Surrogate-model predictions

ML-r²SCAN+rVV10 predicts that P4/nmm LaOCl(001) on P42/nmc HfO2(001) has a work of separation of 0.29 J/m². ML-r²SCAN+rVV10 gives Mo-ended MoB2(0001) with a Ca(001) overlayer (remark: this method has passed no lab check, and failed one on pairs that react) a work of separation of 2.05 J/m².